ML-r2SCAN shifted to the HSE06 gap predicts that NaScGeS3 in Pnma has an absorption coefficient at 589 nm from direct transitions of 1.1 per μm. ML-r²SCAN predicts that In12GaCu3Si16 in P63/mmc has a longitudinal sound velocity of 4.78 km/s. ML-r²SCAN gives NiMg8Al2 in C2/m a volume per atom of 19.6 Å3/atom. ML-r²SCAN predicts that BaSc3Pd2 in P6/mmm has an absorptive part of the interband relative permittivity at 5 eV of 6.63. ML-r²SCAN gives La4Pt3Pd in P4/mmm a real part of the relative permittivity at 633 nm of 4.1. ML-r2SCAN shifted to the HSE06 gap predicts that RbK2CrH6 in Pnnm has a direct optical absorption onset E_onset at 10 μm⁻¹ of 5.63 eV. ML-r2SCAN+rVV10 predicts that CaCl6F2 in P-1 has a hole density-of-states effective mass of 5.2 m₀. ML-r2SCAN+rVV10 shifted to the HSE06 gap predicts that Na2PoCl6 in Fm-3m has a refractive index n (λ → ∞) of 1.93.